Estimates, from a fitted model

# ML-estimated band gap energy [eV]; ML-estimated shear modulus [GPa]; ML-estimated H_V [GPa]; ML-estimated thermal conductivity [W/(m K)]; ML-estimated Debye temperature θ_D [kelvin]
CsPb$_{0.91}$Sn$_{0.09}$I$_{3}$ = 1.6 6.9 0.434 0.248 110
YAlCu$_{2}$O$_{4}$ = 3.4 55 6.7 4.20 460
CoMn$_{2}$O$_{3}$ (space group Pmmn, No. 59) = 3.0 57 5.1 5.00 480
Sr$_{3}$Bi = 0.19 14.9 0.99 0.92 170
RbCdZr$_{0.99}$Te$_{0.01}$F$_{7}$ (space group Cmcm, No. 63) = 7.3 20.2 2.01 1.08 270
Na$_{5}$Si$_{2}$AgAs$_{6}$S$_{16}$ = 2.3 11.1 0.91 0.78 230
NdCr$_{0.8}$Cd$_{0.2}$O$_{3}$ = 3.0 86 11.1 2.59 480
CoSbS$_{2}$Cl = 1.5 20.8 1.89 1.47 240
RbZr2P3O12 = 5.7 44.6 7.3 3.21 470
Ba$_{2}$P$_{0.75}$V$_{1.25}$ZnO$_{8}$ = 3.3 32.8 5.1 1.48 350
AuGaBaS4 = 2.3 17.8 2.04 0.92 200
In1.05Cu1.05Se1.95 = 1.0 21.9 2.14 5.8 220
YAgS$_{2}$ = 2.6 22.5 1.78 1.17 240
CrP2Cl2O11 = 2.8 12.3 2.23 2.63 280
AuGeB$_{6}$ = 1.8 105 18.9 18.6 550
CdTe$_{0.95}$O$_{0.05}$ (space group P6$_{3}$mc, No. 186) = 1.3 13.4 0.82 1.87 160
CePAs = 0.50 45.4 5.0 2.32 300
Sr7Cr2Sn2O6 = 0.73 36.8 4.15 1.46 300
AgIn$_{0.9}$Al$_{0.1}$Se$_{2}$ = 1.4 14.1 1.46 0.70 170
Ga$_{0.06}$CuSb$_{0.94}$Se$_{2}$ = 1.0 20.4 1.75 1.33 210
NbAg$_{3}$S$_{4}$ = 2.4 12.0 1.44 1.10 180
Pb0.82Sr0.18Se = 0.67 26.0 0.77 0.91 180
AgAl$_{0.33}$Ga$_{0.67}$Te$_{2}$ = 1.6 17.5 1.99 0.95 180
AlC$_{2}$ = 2.2 75 9.6 49.3 650